Estimates for ideal, clean interfaces

Pm-3m MgAg(110) on I41/amd Mo2N(100)
functional: ML-estimated r2SCAN+rVV10
work of separation per unit area: 2.2 J m-2

Cmcm CaAg(010) on Pnma BaCu2Se2(001)
functional: ML-estimated r2SCAN+rVV10
remark: this method failed a lab check: work of separation
work of separation per unit area: 1.9 J m-2